{"formula": "amorphous Sb22Si29Ta49", "xc": "ML-r2SCAN+rVV10", "remark": "a learned potential made the glass", "formation energy [eV per atom]": -0.06}
{"formula": "a-(B₂O₃)₀.₃₇₆(SiO₂)₀.₅₈₂(La₂O₃)₀.₀₄₃", "xc": "ML-r2SCAN+rVV10", "remark": "a learned potential made the glass", "formation energy [eV per atom]": -2.80}
{"formula": "a-(Ta₂O₅)₀.₄₂₉(TiO₂)₀.₄₉₆(Bi₂O₃)₀.₀₇₅", "xc": "ML-r2SCAN+rVV10", "remark": "a learned potential made the glass", "formation energy [eV per atom]": -2.99}
{"formula": "a-Ag₄Se₉₆", "xc": "ML-r2SCAN+rVV10", "remark": "a learned potential made the glass", "formation energy [eV per atom]": 0.11}
{"formula": "a-Ga₃₀Si₁₂S₅₈", "xc": "ML-r2SCAN+rVV10", "remark": "a learned potential made the glass", "formation energy [eV per atom]": -0.64}
{"formula": "Li₅₁Ni₂₁Cu₁₄P₁₄ metallic glass", "xc": "ML-r²SCAN", "remark": "a learned potential made the glass", "formation energy [eV per atom]": -0.30}
{"formula": "Co₆₉Ta₂₂Si₉ metallic glass", "xc": "ML-r²SCAN", "remark": "a learned potential made the glass", "formation energy [eV per atom]": -0.04}
{"formula": "a-Te₂₅S₇₅ (at.%)", "xc": "ML-r2SCAN+rVV10", "remark": "a learned potential made the glass", "formation energy [eV per atom]": 0.13}
{"formula": "a-Zn₀.₄₄La₀.₂₉Hf₀.₂₇O₀.₉₁N₀.₃₃₇", "xc": "ML-r2SCAN+rVV10", "remark": "a learned potential made the glass", "formation energy [eV per atom]": -2.45}
{"formula": "a-Si₁₉B₁₅C₆₆ (at.%, density 2.682 g/cm³)", "xc": "ML-r2SCAN+rVV10", "remark": "a learned potential made the glass", "formation energy [eV per atom]": 0.45}
{"formula": "amorphous W25As10Se60S5", "xc": "ML-r2SCAN+rVV10", "remark": "a learned potential made the glass", "formation energy [eV per atom]": -0.44}
{"formula": "amorphous P57Pb33La10 oxide", "xc": "ML-r2SCAN+rVV10", "remark": "a learned potential made the glass", "formation energy [eV per atom]": -2.35}
{"formula": "amorphous Co61B23Si16", "xc": "ML-r²SCAN", "remark": "a learned potential made the glass", "formation energy [eV per atom]": -0.10}
{"formula": "a-(HfO₂)₀.₅₉₉(La₂O₃)₀.₂₇₄(ZrO₂)₀.₁₂₇", "xc": "ML-r2SCAN+rVV10", "remark": "a learned potential made the glass", "formation energy [eV per atom]": -3.76}
{"formula": "Co₅₃Mo₁₄B₃₃ metallic glass", "xc": "ML-r²SCAN", "remark": "a learned potential made the glass", "formation energy [eV per atom]": -0.01}
{"formula": "a-(SiO₂)₀.₈₂₂(B₂O₃)₀.₀₈₁(TiO₂)₀.₀₉₇", "xc": "ML-r2SCAN+rVV10", "remark": "a learned potential made the glass", "formation energy [eV per atom]": -2.94}
{"formula": "a-(SiO₂)₀.₅₇₃(In₂O₃)₀.₁₂₄(MgO)₀.₂₂₅(HfO₂)₀.₀₇₉", "xc": "ML-r2SCAN+rVV10", "remark": "a learned potential made the glass", "formation energy [eV per atom]": -2.77}
{"formula": "a-Sc₉₀H₁₀ (at.%, density 3.367 g/cm³)", "xc": "ML-r2SCAN+rVV10", "remark": "a learned potential made the glass", "formation energy [eV per atom]": 0.14}
{"formula": "a-Si₀.₆₂B₀.₃₈O₁.₂₂₈N₀.₃₈₈", "xc": "ML-r2SCAN+rVV10", "remark": "a learned potential made the glass", "formation energy [eV per atom]": -2.30}
{"formula": "a-Ge₂₄Sb₁₀Te₆₆", "xc": "ML-r2SCAN+rVV10", "remark": "a learned potential made the glass", "formation energy [eV per atom]": 0.05}
{"formula": "a-Ba₃₁Se₆₉", "xc": "ML-r2SCAN+rVV10", "remark": "a learned potential made the glass", "formation energy [eV per atom]": -1.08}
{"formula": "a-(In₂O₃)₀.₆₂₆(GeO₂)₀.₃₇₄", "xc": "ML-r2SCAN+rVV10", "remark": "a learned potential made the glass", "formation energy [eV per atom]": -1.78}
{"formula": "a-Ge₇Te₇₆S₁₇", "xc": "ML-r2SCAN+rVV10", "remark": "a learned potential made the glass", "formation energy [eV per atom]": 0.07}
{"formula": "amorphous Hf43Ti38La19 oxide", "xc": "ML-r2SCAN+rVV10", "remark": "a learned potential made the glass", "formation energy [eV per atom]": -3.61}
{"formula": "a-(HfO₂)₀.₇₀₁(Ta₂O₅)₀.₁₄₉(GeO₂)₀.₁₄₉", "xc": "ML-r2SCAN+rVV10", "remark": "a learned potential made the glass", "formation energy [eV per atom]": -3.27}
{"formula": "a-Ge₂₁As₂₀Se₅₉", "xc": "ML-r2SCAN+rVV10", "remark": "a learned potential made the glass", "formation energy [eV per atom]": -0.12}
{"formula": "amorphous Pb35Zn33In25Sn7 oxide", "xc": "ML-r2SCAN+rVV10", "remark": "a learned potential made the glass", "formation energy [eV per atom]": -1.59}
{"formula": "a-(In₂O₃)₀.₈₃(Lu₂O₃)₀.₁₇", "xc": "ML-r2SCAN+rVV10", "remark": "a learned potential made the glass", "formation energy [eV per atom]": -2.11}
{"formula": "a-(Ga₂O₃)₀.₄₇₁(SnO₂)₀.₅₂₉", "xc": "ML-r2SCAN+rVV10", "remark": "a learned potential made the glass", "formation energy [eV per atom]": -1.89}
{"formula": "a-Si₄₇N₂₂H₃₁ (at.%, density 2.455 g/cm³)", "xc": "ML-r2SCAN+rVV10", "remark": "a learned potential made the glass", "formation energy [eV per atom]": -0.26}
{"formula": "a-(ZnO)₀.₅₁₂(ZrO₂)₀.₃₂₆(Ga₂O₃)₀.₁₂₈(Al₂O₃)₀.₀₃₅", "xc": "ML-r2SCAN+rVV10", "remark": "a learned potential made the glass", "formation energy [eV per atom]": -2.47}
{"formula": "amorphous Si60Ge34Zr6 oxide", "xc": "ML-r2SCAN+rVV10", "remark": "a learned potential made the glass", "formation energy [eV per atom]": -2.57}